A fitted model's guesses for materials that may not exist (not simulated directly)

1. monoclinic Ba6NaAs2PO6 in C2/c, T/K = 300: ML-r2SCAN+U median lifetime (heat carriers) 7.3 ps
2. rhombohedral Sb4Te2Na in R-3m: ML-r2SCAN+rVV10 reflectance (650 nm) 56.6 %